Sn(SO3)2 (space group P21/c), (10-2) surface
functional: ML-r2SCAN+rVV10
ionization potential: 7.5 eV

SrMnCuGe₂ (space group I4̄m2)
functional: ML-r2SCAN meta-GGA
shear modulus μ: 48 GPa

W₀.₆₅Fe₀.₁₉Al₀.₀₉Cu₀.₀₇ glass
functional: ML-r2SCAN meta-GGA
remark: a learned potential made the glass
formation energy relative to the pure elements: 0.3 eV atom⁻¹

Fe₀.₈₂P₀.₁Ti₀.₀₈ glass
functional: ML-r2SCAN meta-GGA
remark: a learned potential made the glass
formation energy relative to the pure elements: 0.0 eV atom⁻¹